Crystal	Space group	Theory	Cohesive energy [eV/atom]
Ca5AuSi2	I4/mcm	ML-r²SCAN	3.47
AsGa₂Nb₅	I4/mcm, #140	ML-r²SCAN	5.63
AlCoNd₃S₇	P6₃, #173	ML-r²SCAN	5.28
RuSi₃	P2₁, #4	ML-r²SCAN	5.35
TiV₃₁C₃₁H	C2/m, #12	ML-r²SCAN	6.65
Be₂La₃N₁₁P₄	P4bm, #100	ML-r²SCAN	5.48
CoIn₃₁Sn₃₂	C2, #5	ML-r2SCAN+rVV10	3.07
Co₂Cu₃Rh₆Ru₄	P-1, #2	ML-r²SCAN	5.19
H₆K₂LiSb₃Se₆	P-1, #2	ML-r2SCAN+rVV10	2.78
DyYC4	I41/amd	ML-r²SCAN	6.83
KFe12Sb6	P-31m	ML-r²SCAN	3.75
CrSe2	P-6m2	ML-r2SCAN+rVV10	3.69
AlNbO₃	Pbca, #61	ML-r²SCAN	6.61
Ge₃Mo₂Na₃O₁₂	Ia-3d, #230	ML-r²SCAN	5.00
Al₃CuHf₂	R-3m, #166	ML-r²SCAN	5.06
PdPtSb₂	P6/mmm, #191	ML-r²SCAN	4.14
GdTi4MnO	R3m	ML-r²SCAN	4.97
CsReOCl4	C2/m	ML-r2SCAN+rVV10	3.97
Pd3Ti	Pm-3n	ML-r²SCAN	4.92
Ir₃Pt₉Rh₁₂Tm₂	I4/m, #87	ML-r²SCAN	5.94
IrPd₂Rh₂	P-3m1, #164	ML-r²SCAN	5.23
AuClO₂Sr₂	R-3m, #166	ML-r²SCAN	4.63
Al2Ru15Rh35O20	Pm	ML-r²SCAN	5.44
Hf₂Pd₂Ti₁₀Y₃Zn₃	P2/m, #10	ML-r²SCAN	4.46